Crystal; Space group; Case; Functional; Surface energy per unit area [J m-2]
AgLi2SeS4; I-42m; (001) facet; ML-r2SCAN meta-GGA; 0.22